Rough figures, taken from calculations and perturbed at random

compound  space group  case  theory  remark  result
silicon carbide  F-43m, no. 216  P–vacancy pair moving on the Si sublattice, 3C, +1 charge state  approximate hybrid DFT (HSE06)  In r2SCAN the search met a form with two or more host atoms on other elements' sites, 3.4 eV under the path's top; The program warned of excitonic_instability at the lowest form or on the highest hop, so an electronic state may not be the lowest; At the highest saddle the closed shell isn't the lowest electronic state; If the spin changes on the way, to 2 unpaired electrons, the barrier in r2SCAN could be as low as 5.68 eV; If the spin changes on the way, to 2 unpaired electrons, the barrier in HSE06 could be as low as 6.40 eV  migration barrier (in all three dimensions) 6.66 eV
gallium oxide  C2/m, no. 12  Cu diffusing interstitially, β-phase, +2 charge state, unpaired electrons: 1  approximate DFT (r2SCAN)  -  migration barrier (along [0 1 0]) 0.46 eV
zinc-blende gallium antimonide  F-43m, no. 216  Ga(Sb)–Si(Sb) pair  approximate hybrid DFT (HSE06)  -  transition level above valence band (-1/-2) 0.33 eV
monoclinic zirconia  P2₁/c, no. 14  Cl(O)–F(O) pair  approximate hybrid DFT (HSE06)  -  binding energy (positive if they attract) (Cl_O(+1) + F_O(+1) → Cl_O–F_O(+2)) -0.16 eV
hafnium oxide  Pca2₁, no. 29  Co diffusing interstitially, polar orthorhombic, neutral, unpaired electrons: 1  approximate hybrid DFT (HSE06)  -  migration barrier (along [0 0 1]) 1.43 eV
CuAu-I ordered InGaAs2  P-4m2  Si on Ga's site next to a vacancy of As, an ordered alloy  approximate hybrid DFT (HSE06)  -  binding energy (positive if they attract) (Si_Ga(+1) + v_As(+1) → Si_Ga–v_As(+2)) -0.91 eV
alpha-alumina  R-3c, no. 167  Oᵢ–Oᵢ pair  approximate hybrid DFT (HSE06)  -  binding energy (positive if they attract) (O_i(0) + O_i(+1) → O_i–O_i(+1)) 0.87 eV
α-quartz silica  P3₂21, no. 154  Mg(Si)–Mg(Si) pair  approximate hybrid DFT (HSE06)  Mg_Si–Mg_Si can rearrange into a lower defect  transition level above valence band (0/-1) 3.24 eV
cubic Y2O3  Ia-3  F on O's site next to Si on Y's site  approximate hybrid DFT (HSE06)  -  transition level above valence band (+2/0) 4.07 eV
diamond cubic Si  Fd-3m  Ge on Si's site next to In on Si's site  approximate hybrid DFT (HSE06)  -  binding energy (positive if they attract) (Ge_Si(0) + In_Si(-1) → Ge_Si–In_Si(-1)) -0.11 eV
nickel monosilicide  Pnma, no. 62  B diffusing interstitially, orthorhombic  approximate DFT (r2SCAN)  -  migration barrier (along [1 0 0]) 0.83 eV
HZO  Pc, no. 7  La(Zr)–Y(Hf) pair, an ordered alloy  approximate hybrid DFT (HSE06)  -  binding energy (positive if they attract) (Fermi level at mid-gap) 0.39 eV
wurtzite gallium nitride  -  C(Ga)–Hᵢ pair  approximate hybrid DFT (HSE06)  -  binding energy (positive if they attract) (Fermi level at mid-gap) 1.5 eV
zircon-type ZrSiO₄  -  F(O)–V(Zr) pair  approximate hybrid DFT (HSE06)  the host may rearrange around F_O(-1); v_Zr(-4) may not be converged  binding energy (positive if they attract) (Fermi level at the host's own trapped electron's level) 0.79 eV
IGZO  P2/m, no. 10  Al(Zn)–V(In) pair, an ordered alloy  approximate hybrid DFT (HSE06)  Al_Zn–v_In can rearrange into a lower defect  binding energy (positive if they attract) (Al_Zn(+1) + v_In(-2) → Al_Zn–v_In(-1)) 0.86 eV
wurtzite AlN  P63mc  S on N's site next to Sc on Al's site  approximate hybrid DFT (HSE06)  -  transition level above valence band (+1/0) 5.25 eV